Machine-learning estimates for possibly hypothetical materials (not calculations).

* 94.7GeO₂–5.3Sc₂O₃ glass (mol%): an ML model of a learned potential density (d) 3.23 g/cc